{"compound": "tetragonal VGaAl", "space_group": "I4/mmm", "system": "gallium vacancy hopping, path: the easiest", "method": "ML-r2SCAN on a learned potential's paths", "migration barrier E_m [eV]": 0.65}
{"compound": "MgBeTe2", "space_group": "Cm", "method": "ML-r²SCAN", "effective mass of electrons [m0]": 0.41}